compound, symmetry, system, method, remark, result
InCl3, P63/mmc, -, ML-r2SCAN+rVV10, -, estimated VBM–CBM gap 3.4 eV
amorphous Al32Si25Zr23Ge20 oxide, -, -, ML-r2SCAN+rVV10, a learned potential made the glass, energy of formation from the elements -2.9 eV atom⁻¹
HfSnSb₃W₂N₉, #146, -, ML-r2SCAN+rVV10, -, estimated VBM–CBM gap 0.7 eV
TiC(100)/MoSi₂N₄ monolayer contact, -, -, ML-r2SCAN+rVV10, -, unrelaxed work of separation W_sep 0.4 J/m2
LiCl(001)/Ce(001) interface, -, -, ML-r2SCAN+rVV10 with HSE06 band edges, -, Schottky barrier height for electrons 2.3 eV
amorphous Sn72In22S6 oxide, -, -, ML-r2SCAN+rVV10, a learned potential made the glass, energy of formation from the elements -1.8 eV atom⁻¹
CdAgBiAu2F8, P-6, (21-30) surface, ML-r²SCAN, -, ionisation energy 6.1 eV
Cr₂PoO₄, #227, -, ML-HSE06, -, ΔHf -1.7 eV atom⁻¹
CuAlO₂(011̄2)/Bi(0001) interface, -, -, ML-r2SCAN+rVV10 with HSE06 band edges, -, Schottky barrier height for electrons 1.7 eV
Ir(001) on Y2Si2O7(111) (thortveitite structure), -, -, ML-r2SCAN+rVV10 with HSE06 band edges, -, Schottky barrier height for electrons 3.0 eV
Be₆Ga₂O(001) surface, #12, -, ML-r²SCAN, -, workfunction 4.7 eV
tetragonal InPS₄(100) covered by tetragonal SnO(001), -, -, ML-r2SCAN+rVV10 with HSE06 band edges, -, valence band offset Ev(film) − Ev(substrate) 2.6 eV
BeZnRe₂Se₄S₂, #19, -, ML-r²SCAN, -, "isotope-pure κph at T = 300 K, averaged over directions (BTE, r2SCAN) 11 W/(m K)"
Pb₅Zr₄PtO₁₅, #1, -, ML-HSE06, -, estimated VBM–CBM gap 3.1 eV
Sr₃Al₂N₄, #15, aluminum-on-strontium antisite defect (AlSr), ML-r2SCAN with HSE06 band edges, further charges may be stable, transition level ε(+1/0) measured from the VBM 2.5 eV
"amorphous Si-La-Al-O-N (cation ratio Si:La:Al = 88:7:5, N/(N+O) = 0.07)", -, -, ML-r²SCAN, a learned potential made the glass, form. energy -2.8 eV atom⁻¹